At the ML-r²SCAN level, tetragonal Al2Ge (#139) shows a mean linear thermal expansion at 300 K of 21.0 ppm/K. According to ML-RPBE, the (100) surface of MgAl2O4 (Fd-3m) has an adsorption energy of H by RPBE of 0.73 eV.